Surrogate-model predictions

{"formula": "Ir3Si(101)/ZnSiN2(100)", "xc": "ML-r2SCAN+rVV10", "remark": "this method failed a lab check: work of separation", "interfacial work of separation [J m⁻²]": 2.7}
{"formula": "Li2PdO2(011)/BaBiO3(10-1)", "xc": "ML-r2SCAN+rVV10", "interfacial work of separation [J m⁻²]": 0.92}
{"formula": "TiAl3(001)/CuSe2(101)", "xc": "ML-r2SCAN+rVV10", "interfacial work of separation [J m⁻²]": 3.06}
{"formula": "MoSi2(001)/YB12(110)", "xc": "ML-r2SCAN+rVV10", "interfacial work of separation [J m⁻²]": 3.05}
{"formula": "RuO2(110)/Cu2MgSiS4(010)", "xc": "ML-r2SCAN+rVV10", "remark": "this method failed a lab check: work of separation", "interfacial work of separation [J m⁻²]": 1.07}
{"formula": "TaRu(101)/GaSb(100)", "xc": "ML-r2SCAN+rVV10", "remark": "this method failed a lab check: work of separation", "interfacial work of separation [J m⁻²]": 2.43}
{"formula": "Pt2Si(112)/CaAgAs(10-10)", "xc": "ML-r2SCAN+rVV10", "remark": "this method failed a lab check: work of separation", "interfacial work of separation [J m⁻²]": 2.17}
{"formula": "Ti3InN(100)/ZrGe2(010)", "xc": "ML-r2SCAN+rVV10", "interfacial work of separation [J m⁻²]": 3.3}
{"formula": "Bi2Ru2O7(111)/TiGa3(101)", "xc": "ML-r2SCAN+rVV10", "interfacial work of separation [J m⁻²]": 2.59}
{"formula": "ZrB12(110)/HfW2(100)", "xc": "ML-r2SCAN+rVV10", "interfacial work of separation [J m⁻²]": 5.37}
{"formula": "Ccce AuSn4(010) on R-3m SrCN2(01-12)", "xc": "ML-r2SCAN+rVV10", "remark": "this method failed a lab check: work of separation", "interfacial work of separation [J m⁻²]": 0.46}
{"formula": "NiAs(10-10)/VH2(110)", "xc": "ML-r2SCAN+rVV10", "interfacial work of separation [J m⁻²]": 1.89}
{"formula": "cubic TaN(100)/PbS(100)", "xc": "ML-r2SCAN+rVV10", "remark": "this method failed a lab check: work of separation", "interfacial work of separation [J m⁻²]": 1.58}
{"formula": "Li(110) on Si3N4(0001) (β-silicon nitride structure)", "xc": "ML-r2SCAN+rVV10", "remark": "this method failed its lab check", "interfacial work of separation [J m⁻²]": 2.29}
{"formula": "Ni3P(100)/TaMoN(001)", "xc": "ML-r2SCAN+rVV10", "interfacial work of separation [J m⁻²]": 2.41}
{"formula": "Pnma PtSi(011) on P63/mmc YSF(0001)", "xc": "ML-r2SCAN+rVV10", "remark": "this method failed a lab check: work of separation", "interfacial work of separation [J m⁻²]": 0.8}